| Compound | Symmetry | System | Functional | Remark | Result |
|---|---|---|---|---|---|
| Be<sub>2</sub>RaAs<sub>2</sub> | I4/mmm | - | ML-DFT-r2SCAN | - | electronic permittivity by r2SCAN 9.5 |
| strontium indate | P6<sub>3</sub> | at 300 K | ML-DFT-r2SCAN | - | isotopically pure lattice thermal conductivity 1.42 W/(m K) |
| PdAu<sub>6</sub> | C2/m | - | ML-DFT-r2SCAN | - | plasma frequency 7.42 eV |
| Pb(111) on KCl(001) (rock salt structure) | - | - | ML-r2SCAN+rVV10 with HSE06 band edges | - | electron barrier 2.89 eV |
| Co host with Ga solute at T = 900 K | - | - | ML-DFT-r2SCAN | - | free energy of segregation to grain boundaries -0.20 eV |
| Al<sub>2</sub>TiO<sub>5</sub> | P2<sub>1</sub>/c | (011) surface | ML-DFT-r2SCAN | - | ionization energy 7.39 eV |
| Sc3Nd2In3 | Immm | - | ML-DFT-r2SCAN | - | plasma frequency 2.54 eV |
| Pt<sub>3</sub>Sn (111) on a ZnO (11−20) substrate | - | - | ML-r2SCAN+rVV10 | this method failed a lab check | work of separation 1.43 J/m² |
| HfCuN<sub>2</sub> | R-3m | - | ML-DFT-r2SCAN | - | static dielectric constant 38.8 |
| Fe11Co5 | Pm-3m | (110) surface | ML-DFT-r2SCAN | - | work function 4.87 eV |
| Fm-3m Co(110) on F-43m GaAs(110) | - | - | ML-r2SCAN+rVV10 with HSE06 band edges | this method failed a lab check | electron barrier 0.67 eV |
| Co<sub>6</sub>Al<sub>19</sub>PrLa | C2/m | - | ML-DFT-r2SCAN | - | plasma frequency 2.71 eV |
| Ni<sub>3</sub>In | Fm-3m | Ni_In–In_Ni double antisite, charge: 0 | ML-DFT-r2SCAN | - | energy to exchange two nearby atoms 0.59 eV |
| YLa2Al | Cmcm | - | ML-DFT-r2SCAN | - | formation energy -0.21 eV per atom |
| trigonal Ge<sub>2</sub>Sb<sub>2</sub>Te<sub>5</sub> (0001) grown on orthorhombic IrGe (011) | - | - | ML-r2SCAN+rVV10 | this method failed a lab check | work of separation 0.92 J/m² |
| magnesium | Fm-3m | dilute limit of Pt doping | ML-DFT-r2SCAN | - | heat of solution from its element -1.88 eV |